ML-HSE06 predicts that LiCePu3PBr8 (space group P-4) has an estimated electronic band gap of 1.7 eV. ML-r²SCAN+rVV10 with HSE06 band edges predicts that monolayer ZrS2 on HfSiS (remark: this method failed a lab check) has an n-type SBH of 0.3 eV. ML-r²SCAN predicts that Nb3Pd2 (space group P4/mbm) has a compression modulus of 196 GPa. an ML model of the study of adsorption in HSE06 (starting from r²SCAN's structures) predicts that the (110) surface of Ga2CN (space group P4/mmm) has a HSE06 ΔE_ads(H) of -0.9 eV. ML-r²SCAN predicts that Sc on ZnO(000-1) has an interface energy of -7.1 J/m2. ML-r²SCAN predicts that amorphous molybdenum-silicon-phosphorus-nitrogen (32 at.% Mo, 47 at.% Si, 10 at.% P and 11 at.% N) (remark: a learned potential made the glass) has a mass density (ρ) of 5.8 g cm⁻³. ML-r²SCAN+rVV10 predicts that trigonal HfS2(0001) with an orthorhombic SnS(100) overlayer (remark: this method failed a lab check) has a work of separation (WoS) of 0.3 J/m2. an ML model of the study of adsorption in HSE06+D4 (starting from r²SCAN's structures) predicts that the (20-1) La2WGa surface (space group P2_1/m) has a HSE06+D4 adsorption energy of oxygen of -2.7 eV. ML-r²SCAN predicts that Al alloyed with Rh (T = 800 K) has a segregation free energy at grain boundaries (ΔF_seg) of -0.5 eV. ML-r²SCAN gives ScMgZr4 (space group P21/m) an estimated electronic band gap of 0.0 eV. ML-r²SCAN+rVV10 with HSE06 band edges gives the Cu(100)/monolayer α-In2Se3 (octahedral In down) contact (remark: this method failed a lab check) an n-type SBH of -0.4 eV. ML-r²SCAN with HSE06 band edges predicts that Fe_i in FeIn2Te4 (space group I-4) (in the growth environment that most promotes this defect) (remark: further charges may be stable) has a ΔH_f (E_F = E_VBM + E_g/2) of 1.5 eV. ML-r²SCAN+rVV10 gives a-B22.1Si20.4O24.1N33.3 (remark: a learned potential made the glass) a mass density (ρ) of 2.4 g cm⁻³. ML-r²SCAN+rVV10 gives a-Si23.3B6.6W2.4Li2.4O65.2 (remark: a learned potential made the glass) a Young's modulus of 52 GPa. ML-r²SCAN predicts that GaP(110) covered by La has an interface energy of -3.2 J/m2. ML-r²SCAN+rVV10 gives a dilute Sc impurity in magnesium metal (space group R-3m) an impurity solution energy relative to its pure element of 0.2 eV. ML-r²SCAN+rVV10 gives trigonal SiO2(10-10) with a trigonal ZrTe2(0001) overlayer (remark: this method failed a lab check) a work of separation (WoS) of 0.4 J/m2. ML-r²SCAN+rVV10 gives amorphous germanium-silicon-tellurium-selenium (7 at.% Ge, 8 at.% Si, 60 at.% Te and 25 at.% Se) (remark: a learned potential made the glass) a Young's modulus of 17 GPa. ML-r²SCAN gives NaBa4La2B8O18SbN2 (space group P4_2nm) (remark: without LO-TO splitting) a highest phonon wavenumber at q = 0 (without LO–TO splitting) of 1484 cm-1. ML-r²SCAN+rVV10 predicts that BaLu2Te2Se2 (space group Pnma) has a directionally averaged lattice thermal conductivity κ_l at 300 K for a monoisotopic composition (Peierls–Boltzmann equation, r2SCAN) of 2.2 W m-1 K-1. ML-HSE06 gives Au_Bi in La3Cu3Bi4 (space group I-43d) (remark: further charges may be stable) a (+1/0) CTL above the VBM of 0.1 eV. ML-r²SCAN gives a-Si27.8La7.6B6.7O19.1N38.7 (remark: a learned potential made the glass) a static relative permittivity ε_r of 11. ML-r²SCAN with hybrid band edges predicts that amorphous Ga0.9Sc0.1O0.91N0.39 on a Ge substrate (remark: a learned potential made the glass; this method failed a lab check) has a conduction band offset (barrier for electrons) of 0.4 eV. ML-r²SCAN with HSE06's shift predicts that amorphous gallium-tin-tellurium (33 at.% Ga, 13 at.% Sn and 54 at.% Te) (remark: a learned potential made the glass; this method failed a lab check) has an estimated optical band gap E_g from the Tauc plot of 0.7 eV.